Estimates, from a fitted model

compound | ML-estimated formation enthalpy [eV/at.]
NiO2 (I4/mmm): -0.75
Na9InN4: -0.13
Ag1.97Na0.03PdCl4: -0.66
Yb2Mo4CrO14: -2.51
K3B20 (Cmmm): -0.13
H3WN3: -0.15
Ca3Al2S6: -1.93
Ni3N2 (Ia-3): 0.03
MoPd3: -0.08
YGe2: -0.66
Zn3Ga4: -0.06
RbLiNb3Br17: -1.18
Ag6H14Ge9: 0.16
HfO: -2.80
Ba2C3 (Pnnm): -0.15
CuI2: -0.23